Surrogate-model predictions

| compound | theory | remark | work of separation [J/m²] |
|---|---|---|---|
| cubic TbMg(110) on an orthorhombic SiS2(110) substrate | surrogate r2SCAN+rVV10 | this method failed a lab check: work of separation | 1.4 |
| cubic Pd(111) on a rhombohedral SbI3(0001) substrate | surrogate r2SCAN+rVV10 | this method failed a lab check: work of separation | 1 |